ML-hybrid DFT (HSE06) gives the ordered Ga0.25Al0.75Sb0.75As0.25 (211) surface (space group Pmn2_1, orthorhombic) (from the bulk band edges) an IP of 5.10 eV.

ML-r2SCAN+rVV10 predicts that Sr8SiZn2 (space group C2/m, monoclinic) has a formation energy per atom of -0.13 eV per atom.